ML-r2SCAN gives Al₃C₉Re₃Y₇ [C2] a shear elastic modulus of 81 GPa. ML-LDA predicts that CoHf₂ [C2/m] has a shear elastic modulus of 53 GPa. ML-r2SCAN gives Hf2TaAlC2 [P63/mmc] a shear elastic modulus of 137 GPa. ML-r2SCAN predicts that W2Co3Ir3 [Pm] has a shear elastic modulus of 155 GPa.